Estimated by a model fitted to DFT

Task: estimate the ML-r2SCAN+rVV10 result for a rhombohedral NaYS₂ (101̄4)/orthorhombic SiS₂ (010) junction.
Answer: work of interfacial separation 0.35 J/m^2

Q: What does ML-r2SCAN+rVV10 give for a cubic Laves phase HfMo₂ (110)/A15 Cr₃Si (110) junction?
A: The work of interfacial separation is 5.53 J/m^2.

Task: estimate the ML-r2SCAN+rVV10 result for a film of CoAl (110) on LiGaO₂ (100) (β-NaFeO2 type) (remark: this method failed a lab check: a work of adhesion's change between two substrates).
Answer: work of separation (WoS) 1.98 J/m^2

Task: estimate the ML-r2SCAN+rVV10 result for a cubic KMgF₃ (100)/tetragonal Ba₂SnO₄ (001) junction.
Answer: work of interfacial separation 2.03 J/m^2

Q: What does ML-r2SCAN+rVV10 give for P-6m2 TaN(10-10) on P63/mmc Hf2S(10-12)?
A: The work of interfacial separation is 3.37 J/m^2.

Task: estimate the ML-r2SCAN+rVV10 result for a cubic V₃Si (100)/cubic YNiBi (110) junction (remark: this method failed a lab check: work of separation).
Answer: work of interfacial separation 2.49 J/m^2

Task: estimate the ML-r2SCAN+rVV10 result for a hexagonal ZrB₂ (112̄0)/rhombohedral LaAlO₃ (011̄2) junction (remark: this method failed a lab check: work of separation).
Answer: work of interfacial separation 2.47 J/m^2

Q: What does ML-r2SCAN+rVV10 give for a 1T-PtTe₂ (0001)/tetragonal SrWO₄ (101) junction (remark: this method failed a lab check: work of separation)?
A: The work of interfacial separation is 0.33 J/m^2.

Q: What does ML-r2SCAN+rVV10 give for a cubic LiZn (100)/rhombohedral Ni₃S₂ (101̄1) junction?
A: The work of interfacial separation is 1.63 J/m^2.

Task: estimate the ML-r2SCAN+rVV10 result for I-42d CuGaSe2(101) on C2/m ZnV2O6(001).
Answer: work of interfacial separation 0.32 J/m^2

Task: estimate the ML-r2SCAN+rVV10 result for P63/mmc Co(0001) on Fm-3m DyH2(110).
Answer: work of interfacial separation 2.13 J/m^2

Task: estimate the ML-r2SCAN+rVV10 result for a rhombohedral KErTe₂ (101̄1)/cubic SrS (100) junction.
Answer: work of interfacial separation 0.33 J/m^2